# ML estimates for materials that may not exist (not simulated directly)

* solid solution of rhodium in copper at a temperature of 850 K: ML-r2SCAN ΔG_seg (bulk → GB) -0.13 eV
* solid solution of lithium in copper at a temperature of 450 K: ML-r2SCAN ΔG_seg (bulk → GB) -0.26 eV